crystal, space group, system, theory, remark, (0/−) CTL above the VBM [eV]
Al5Tm3O12, Pmna, Zr-on-Tm substitution (Zr_Tm), ML-r2SCAN with HSE06 band edges, further charges may be stable; 4f levels left out, 6.56
Ba3P2Se8, P21/c, N-on-Se substitution (N_Se), ML-DD-RSH-CAM, further charges may be stable, 0.91
In6Se7, P21/m, P-on-Se substitution (P_Se), ML-HSE, further charges may be stable, 0.00
WTeSe, P-3m1, missing Te atom (v_Te), ML-HSE, further charges may be stable, 0.95
Zn2OS, I-42d, C-on-O substitution (C_O), ML-HSE, further charges may be stable, 1.75
Mg2TeSe, P3m1, N-on-Se substitution (N_Se), ML-r2SCAN+rVV10 with HSE06 band edges, further charges may be stable, 0.41
Na2MgHfO4, P2/m, Li on Mg's site, ML-HSE, further charges may be stable, 0.59
PdBaSO6, P312, missing O atom (v_O), ML-r2SCAN with HSE06 band edges, further charges may be stable, 2.37
GeS2, P-3m1, Fe-on-Ge substitution (Fe_Ge), ML-r2SCAN+rVV10 with HSE06 band edges, further charges may be stable, 1.21
PtZnTeO6, P312, antisite Te on the Pt sublattice (Te_Pt), ML-HSE, further charges may be stable, 3.05
Al4SiO8, C2/m, Fe on Al's site, ML-HSE, further charges may be stable, 3.65
K3MoO7P, P1, C-on-P substitution (C_P), ML-r²SCAN, further charges may be stable, 2.28
ZnAl2Te4, I-4, Te on Al's site, ML-HSE, further charges may be stable, 1.30
Rh7BiAg8S16, Cm, Li-on-Ag substitution (Li_Ag), ML-r2SCAN+rVV10 with HSE06 band edges, further charges may be stable, 0.87
Hf3SiO8, I-42m, Nb on Hf's site, ML-DD-RSH-CAM, further charges may be stable, 4.99
ZnC2O4, P21/c, F on O's site, ML-HSE, further charges may be stable, 4.33